Predictions of a model fitted to DFT for materials that may not exist (not calculations):

Crystal, Space group, Case, Functional, Remark, Result
CaMg5Te6, "C2/m, monoclinic", -, ML-hybrid DFT (HSE06), -, estimated energy gap 2.02 eV
Ba2OTe, "P4/nmm, tetragonal", -, ML-DFT (r2SCAN), -, static k value 15.5
amorphous Fe58Al34Y8, -, -, ML-DFT (r2SCAN), a learned potential made the glass, mass density (ρ) 5.56 g/cm^3
La2Mo2O7, "I41/a, tetragonal", -, ML-hybrid DFT (HSE06), -, electronic contribution to the dielectric constant 6.05
copper(111)–scandium oxide (110) interface, -, -, ML-r²SCAN+rVV10 with HSE06 band edges, -, barrier height ΦBn 2.40 eV
I4/mcm BaTe2(112) on P4/ncc Sr3SiO5(101), -, -, ML-r²SCAN+rVV10 with HSE06 band edges, -, valence band offset Ev(film) − Ev(substrate) 2.52 eV
ZnCr2Fe2O10, "P2/m, monoclinic", -, ML-hybrid DFT (HSE06), -, estimated energy gap 2.84 eV
β-Al0.75Ga1.25O3/β-Al1.5In0.5O3 on β-Al0.75In0.5Ga0.75O3(010), -, -, an ML model of a dielectric-dependent hybrid with spin–orbit coupling, this method failed a lab check, conduction band offset Ec(second layer) − Ec(first layer) 0.11 eV
barium ferrite, "P63/mmc, hexagonal", "(10-11) face, from the bulk band edges", ML-r²SCAN+U, -, ionization potential 5.39 eV
amorphous La0.35Ti0.28Bi0.26Si0.11O1.695, -, -, ML-r²SCAN+rVV10, a learned potential made the glass, ΔE_form -3.00 eV/atom
CoSF, P2/m, -, ML-hybrid DFT (HSE06), -, electronic contribution to the dielectric constant 5.57
silver indium sulfide (101)/AgIn5Se8(001) stack, -, -, ML-r²SCAN+rVV10 with HSE06 band edges, -, valence band offset Ev(film) − Ev(substrate) 0.12 eV